Within ML-r2SCAN+rVV10, amorphous B73Tm17Al10 oxynitride with 50% N (remark: a learned potential made the glass) is found to have a formation energy E_f of -1.92 eV atom⁻¹. Within ML-r2SCAN+rVV10, amorphous Ge20In45S35 (remark: a learned potential made the glass) is found to have a formation energy E_f of -0.34 eV atom⁻¹. melt-quenched amorphous 78ZnO–13Al2O3–9SiO2 (mol%) was studied in ML-r2SCAN+rVV10 (remark: a learned potential made the glass), where its formation energy E_f equals -2.13 eV atom⁻¹. Within ML-r2SCAN+rVV10, amorphous hafnium tantalum silicon germanium oxide (Hf0.39Ta0.25Si0.23Ge0.13O2.125) (remark: a learned potential made the glass) is found to have a formation energy E_f of -3.08 eV atom⁻¹. Within ML-r2SCAN+rVV10, a-Te-Sn-Ge (10 at.% Sn and 7 at.% Ge, balance Te) (remark: a learned potential made the glass) is found to have a formation energy E_f of 0.05 eV atom⁻¹. amorphous Ge41Sb17Te42 was studied in ML-r2SCAN+rVV10 (remark: a learned potential made the glass), where its formation energy E_f equals 0.09 eV atom⁻¹. Within ML-r2SCAN+rVV10, a-Se-In-Sb (27 at.% In and 16 at.% Sb, balance Se) (remark: a learned potential made the glass) is found to have a formation energy E_f of -0.44 eV atom⁻¹. a-Se-Mg-Si (41 at.% Mg and 15 at.% Si, balance Se) was studied in ML-r2SCAN+rVV10 (remark: a learned potential made the glass), where its formation energy E_f equals -1.05 eV atom⁻¹. amorphous Fe-Si-B-Zr alloy (15 at.% Si, 8 at.% B and 5 at.% Zr, balance Fe) was studied in ML-r2SCAN (remark: a learned potential made the glass), where its formation energy E_f equals -0.06 eV atom⁻¹. amorphous zinc tin magnesium oxide (Zn0.56Sn0.27Mg0.17O1.27) was studied in ML-r2SCAN+rVV10 (remark: a learned potential made the glass), where its formation energy E_f equals -1.83 eV atom⁻¹. amorphous Mo69N31 was studied in ML-r2SCAN (remark: a learned potential made the glass), where its formation energy E_f equals -0.08 eV atom⁻¹. amorphous Fe-Ni-Lu-B alloy (29 at.% Ni, 10 at.% Lu and 8 at.% B, balance Fe) was studied in ML-r2SCAN (remark: a learned potential made the glass), where its formation energy E_f equals -0.03 eV atom⁻¹. amorphous Nb59Si41 oxide was studied in ML-r2SCAN+rVV10 (remark: a learned potential made the glass), where its formation energy E_f equals -2.88 eV atom⁻¹. amorphous Hf76Ge16Al8 oxide was studied in ML-r2SCAN+rVV10 (remark: a learned potential made the glass), where its formation energy E_f equals -3.37 eV atom⁻¹. Within ML-r2SCAN+rVV10, amorphous calcium zirconium titanium aluminum oxide (Ca0.52Zr0.3Ti0.12Al0.06O1.45) (remark: a learned potential made the glass) is found to have a formation energy E_f of -3.41 eV atom⁻¹. Within ML-r2SCAN+rVV10, a-Se-Te-Mg-Si (23 at.% Te, 9 at.% Mg and 8 at.% Si, balance Se) (remark: a learned potential made the glass) is found to have a formation energy E_f of -0.21 eV atom⁻¹. amorphous hafnium yttrium zirconium oxide (Hf0.43Y0.3Zr0.27O1.85) was studied in ML-r2SCAN+rVV10 (remark: a learned potential made the glass), where its formation energy E_f equals -3.77 eV atom⁻¹. Within ML-r2SCAN+rVV10, amorphous Ti80Ga20 oxide (remark: a learned potential made the glass) is found to have a formation energy E_f of -3.08 eV atom⁻¹. Within ML-r2SCAN+rVV10, amorphous Al61Nb26Hf13 oxide (remark: a learned potential made the glass) is found to have a formation energy E_f of -3.18 eV atom⁻¹. amorphous zinc titanium barium scandium oxide (Zn0.38Ti0.28Ba0.23Sc0.11O1.335) was studied in ML-r2SCAN+rVV10 (remark: a learned potential made the glass), where its formation energy E_f equals -2.82 eV atom⁻¹. amorphous Ge30S31Te36Se3 was studied in ML-r2SCAN+rVV10 (remark: a learned potential made the glass), where its formation energy E_f equals -0.10 eV atom⁻¹. a-Te-Pb-Se (27 at.% Pb and 16 at.% Se, balance Te) was studied in ML-r2SCAN+rVV10 (remark: a learned potential made the glass), where its formation energy E_f equals -0.12 eV atom⁻¹. amorphous aluminum hafnium oxide (Al0.73Hf0.27O1.635) was studied in ML-r2SCAN+rVV10 (remark: a learned potential made the glass), where its formation energy E_f equals -3.38 eV atom⁻¹. amorphous Ta62Mo27B7Zr4 was studied in ML-r2SCAN (remark: a learned potential made the glass), where its formation energy E_f equals 0.11 eV atom⁻¹.